These calculated values have been blurred a little, so none is exact

[approximate HSE06] monoclinic HfO2, complex of a S_O substitution and yttrium in place of one hafnium atom (remark: a level of S_O–Y_Hf may be missing): binding energy of the +1 complex = 0.82 eV
[approximate HSE06] 4H-SiC (P63mc), complex of Si on the C sublattice and the V_C defect at nearest-neighbour separation (remark: Si_C–v_C can rearrange into a lower defect): binding energy with pair and constituents neutral = 1.55 eV